Estimates for ideal, clean interfaces

crystal & functional & remark & work of separation [J/m²] \\
\hline
Ti$_{5}$Se$_{4}$ (110) (I4/m) on Sc$_{5}$Ge$_{3}$ (0001) (P6$_{3}$/mcm) & surrogate r2SCAN+rVV10 & - & 1.69 \\
IrO$_{2}$ (100) (P4$_{2}$/mnm) on TiGa$_{3}$ (101) (I4/mmm) & surrogate r2SCAN+rVV10 & - & 4.06 \\
Fm-3m Ca(111) on Cmcm DyCl3(001) & surrogate r2SCAN+rVV10 & this method failed a lab check: work of separation & 1.42 \\
Pm-3m NbRh3(111) on Pm-3m SrTiO3(100) & surrogate r2SCAN+rVV10 & this method failed a lab check: work of separation & 1.95 \\
Al (111) (Fm-3m) on PtGe$_{2}$ (110) (Pnnm) & surrogate r2SCAN+rVV10 & - & 1.52 \\
FeB (110) (Pnma) on Hf (0001) (P6$_{3}$/mmc) & surrogate r2SCAN+rVV10 & - & 3.98 \\
I4/mmm Rb2CaH4(001) on Aea2 Si2CN4(100) & surrogate r2SCAN+rVV10 & - & 0.98 \\
W$_{5}$Si$_{3}$ (110) (I4/mcm) on ScS (100) (Fm-3m) & surrogate r2SCAN+rVV10 & - & 1.81 \\